A fitted model's guesses (not calculations)

orthorhombic ScTiSbO6 (102) surface in Pnc2 by ML-r²SCAN → F adsorption energy (r2SCAN) 0.42 eV
orthorhombic Nb3NiSi2 (001) surface in Pnma by ML-RPBE → CO adsorption energy (RPBE) -2.04 eV
tetragonal ZnAlTe2 (110) surface in I-42d by an ML model of the study of adsorption in HSE06 (starting from r2SCAN+rVV10's structures) → DFT-HSE06 adsorption energy of atomic oxygen -0.23 eV
cubic Tm9Sc2Al3Si2C3 (100) surface in Pm-3m by an ML model of the study of adsorption in HSE06 (starting from r2SCAN's structures) → DFT-HSE06 adsorption energy of atomic sulfur -3.71 eV
triclinic LaCe2Mn6B5 (101) surface in P1 by ML-RPBE → DFT-RPBE adsorption energy E_ads of N -1.84 eV
monoclinic Cu2BeSiS2Se2 (100) surface in C2 by ML-r²SCAN → S adsorption energy (r2SCAN) 0.68 eV
tetragonal VPd12Cu3 (112) surface in P4/mmm by an ML model of the study of adsorption in HSE06 (starting from r2SCAN's structures) → DFT-HSE06 adsorption energy of atomic oxygen -0.26 eV
tetragonal LaNi2Cu2 (103) surface in I4/mmm by ML-r²SCAN → S adsorption energy (r2SCAN) -2.72 eV
Ni6Cu5Ge in Immm, (001) surface by an ML model of the study of adsorption in HSE06 (starting from r2SCAN's structures) → DFT-HSE06 adsorption energy of atomic hydrogen -0.73 eV
Zr8Al8Si8As3P in R-3m, (10-17) surface by ML-RPBE → DFT-RPBE adsorption energy E_ads of O -1.48 eV
trigonal SrCa12Mg2Te12Pd6 (0001) surface in P-31m by an ML model of the study of adsorption in HSE06 (starting from r2SCAN's structures) → DFT-HSE06 adsorption energy of atomic hydrogen -0.25 eV
rhombohedral AuTiS2 (0001) surface in R-3m by ML-r²SCAN → CO adsorption energy (r2SCAN) -0.80 eV
tetragonal Ti2VAl (001) surface in P42/mmc by ML-RPBE → DFT-RPBE adsorption energy E_ads of C 0.10 eV
V2Co3Zn in P4/mmm, (001) surface by ML-RPBE → OH adsorption energy (RPBE) -0.36 eV
monoclinic Y2Hf2N3 (31-1) surface in C2/m by ML-RPBE → DFT-RPBE adsorption energy E_ads of H -0.85 eV
tetragonal Nb5Pd2 (100) surface in I4/mmm by ML-RPBE → DFT-RPBE adsorption energy E_ads of H -0.76 eV
Ca2CoGa3 in P-3m1, (01-11) surface by ML-RPBE → DFT-RPBE adsorption energy E_ads of N -0.44 eV
tetragonal Sr3Hf2O7 (001) surface in I4/mmm by ML-RPBE → CO adsorption energy (RPBE) -0.56 eV
tetragonal CuGa3As2Se2 (001) surface in P-4m2 by ML-RPBE → COOH adsorption energy (RPBE) 0.72 eV
Ni6O7 in P-1, (104) surface by ML-BEEF-vdW, on RPBE's structures → BEEF-vdW adsorption energy of CO -0.65 eV
orthorhombic Ga7Fe2Ir8 (001) surface in Pnma by ML-RPBE → CO adsorption energy (RPBE) -1.60 eV
NbCo3 in Pm-3m, (111) surface by ML-r²SCAN → H adsorption energy (r2SCAN) -0.94 eV
ZrAl2Ge in I4/mmm, (105) surface by ML-RPBE → OH adsorption energy (RPBE) -1.10 eV
Sr4As3 in I-43d, (321) surface by ML-r²SCAN → S adsorption energy (r2SCAN) -1.86 eV